These calculated values have been blurred a little, so none is exact.

The approximate HSE06 prediction for the association energy for neutral pair from neutral constituents (energy cost of separating the pair) of Ca on Ga's site next to interstitial H in β-Ga2O3 (C2/m) is about 4.66 eV.
Modelling Ga substituting for Zn next to Cu substituting for Zn (Ga_Zn–Cu_Zn) in wurtzite ZnO with approximate HSE06, one finds that the association energy for neutral pair from neutral constituents (energy cost of separating the pair) is 0.56 eV.
In the approximate HSE06 description of a vacancy on the O sublattice next to Si substituting for In (V_O–Si_In) in bixbyite In2O3 (Ia-3, no. 206), the association energy for neutral pair from neutral constituents (energy cost of separating the pair) is about 1.11 eV.
If you need the association energy for neutral pair from neutral constituents (energy cost of separating the pair) for Sc substituting for Si next to P substituting for C (Sc_Si–P_C) in 4H-SiC (P6_3mc, no. 186), approximate HSE06 gives about 3.22 eV.
For P substituting for Si next to B substituting for Si (P_Si–B_Si) in zircon-type HfSiO4, approximate HSE06 gives the association energy for neutral pair from neutral constituents (energy cost of separating the pair) as 5.51 eV.
